Values estimated by a neural network for known or invented materials (not simulated directly):

When Mg6Zn7InTe7Se7 (P1, no. 1) is calculated with ML-HSEsol, the formation energy from the elements is -0.87 eV atom⁻¹.
When MoPd2Al3 (Pmc2_1, no. 26) is calculated with ML-r2SCAN meta-GGA, the formation energy from the elements is -0.63 eV atom⁻¹.
When K2MgMoO2(PO4)2 (P1) is calculated with ML-r2SCAN meta-GGA, the formation energy from the elements is -2.50 eV atom⁻¹.
We ran ML-DFT (PBEsol) on Ta3V2WC (Fd-3m, no. 227) and found that its formation energy from the elements is -0.31 eV atom⁻¹.
We ran ML-r2SCAN meta-GGA on V3PtN (Pm-3m) and found that its formation energy from the elements is -0.92 eV atom⁻¹.
We ran ML-r2SCAN meta-GGA on RaNbO3 (P6_3/mmc, no. 194) and found that its formation energy from the elements is -2.99 eV atom⁻¹.
When H4Pb4BrCl3O4 (P-1, no. 2) is calculated with ML-r2SCAN meta-GGA, the formation energy from the elements is -1.25 eV atom⁻¹.
When LaIn4FeGeRu (Pmm2, no. 25) is calculated with ML-r2SCAN meta-GGA, the formation energy from the elements is -0.27 eV atom⁻¹.